Provenance: each value below was estimated by a machine-learned model emulating the named method, and none was calculated or measured. Some random noise has been added.

Within ML-r2SCAN, the solute segregation energy (energy with the dopant at its preferred interface site less that with it in the semiconductor) for the Mn_i defect at the interface that Si(001) forms with HfIr3 (relaxed from COD 1522740) (remark: an idealized interface) comes to -3.1 eV.
Applied to an extra Au atom between lattice sites at the plane of contact between Hf5Ge3 (Mn5Si3 type) and Si(001) (remark: an idealized interface), ML-r2SCAN gives the segregation energy (dopant energy at the best interface site minus that inside the semiconductor) as -3.1 eV.
Our ML-r2SCAN estimate of the segregation energy (dopant energy at the best interface site minus that inside the semiconductor) for a single N atom replacing Si at the interface between Zr5Ge3 and SiGe(110) (remark: an idealized interface) is -4.49 eV.
Our ML-r2SCAN estimate of the interface segregation energy (lowest-energy interface site minus semiconductor bulk site) for an extra C atom between lattice sites at the buried interface of PdSi (MnP type)-covered Ge(001) (remark: an idealized interface) is about -2.0 eV.
With the ML-r2SCAN functional, the interfacial segregation energy for Pd at an interstitial site at an interface site in the amorphous Al2Ti2O7/Si(001) stack (remark: an idealized interface; a learned potential made the glass) works out to -0.4 eV.
We report the ML-r2SCAN best-site segregation energy for the N-on-Ge substitution at the interface of Ge(001) with an overlayer of La3Se4 (remark: an idealized interface) as -2.4 eV.
The segregation energy (final minus initial energy as the dopant leaves the semiconductor interior for the best interface site) obtained with ML-r2SCAN for the B-on-Ge substitution located at the Ge(001)/Zn boundary (remark: an idealized interface) is -0.18 eV.
The entry for Al at an interstitial site where Sc3Si5 (AlB2 type with ordered vacancies) meets Si(001) (remark: an idealized interface) records the ML-r2SCAN bulk-to-interface segregation energy as about -1.1 eV.
Modelling substitutional Sb on the Si site at the plane of contact between CuAl and SiGe(110) (remark: an idealized interface) with ML-r2SCAN, one finds that the bulk-to-interface transfer energy (dopant energy at the best interface site minus that in the semiconductor) is about -1.1 eV.
For Ga at a site normally held by Si placed at the V3Ge-on-Si(111) interface (remark: an idealized interface), ML-r2SCAN gives the dopant segregation energy (best interface site relative to the semiconductor interior, negative if the interface is preferred) as -1.3 eV.
Based on ML-r2SCAN, the segregation energy per dopant atom for Pt at an interstitial site where Pd2Si meets Ge(111) (remark: an idealized interface) is estimated at -1.92 eV.
This section concerns Si occupying one Ge site where Ti5Ge3 meets Ge(001) (remark: an idealized interface), whose segregation energy per dopant atom in ML-r2SCAN is -0.05 eV.
The bulk-to-interface segregation energy obtained with ML-r2SCAN for substitutional Se at the buried interface of Hf4CuSi4 (relaxed from COD 7213544)-covered Si(110) (remark: an idealized interface) is about -2.7 eV.
Estimated minimum segregation energy (interface minus semiconductor interior, at the most favourable site) for an interface between RhSi (FeSi type) and Si(110) containing an extra Fe atom between lattice sites (remark: an idealized interface) (ML-r2SCAN): -1.6 eV.
Note that the ML-r2SCAN best-site segregation energy for a substitutional Bi atom at the SiGe(110) face beneath a layer of Sc3Si5 (remark: an idealized interface) is -2.1 eV.
Our ML-r2SCAN estimate of the bulk-to-interface segregation energy for the Ga_Ge substitutional defect placed at the RhSi-on-Ge(110) interface (remark: an idealized interface) is about -0.51 eV.
At the ML-r2SCAN level, the segregation energy per atom (most stable interface position minus a position inside the semiconductor) for the Hf_i defect at the junction of amorphous ScTaO4 and Si(001) (remark: an idealized interface; a learned potential made the glass) is -3.16 eV.
ML-r2SCAN predicts the segregation energy per atom (most stable interface position minus a position inside the semiconductor) for a single Mo interstitial at the LaSi2/SiGe(110) interface (remark: an idealized interface) to be -1.49 eV.
